Surrogate-model predictions

crystal, system, functional, remark, result
baddeleyite-type HfO2, first-neighbour pair formed by Br occupying one O site and Ca on the Hf sublattice, ML-HSE06, shallow levels aren't counted, -2/-3 ionization level above the VBM 5.58 eV
SiC, "interstitial As atom in charge state -1, 3C", estimated r2SCAN, -, migration barrier 1.74 eV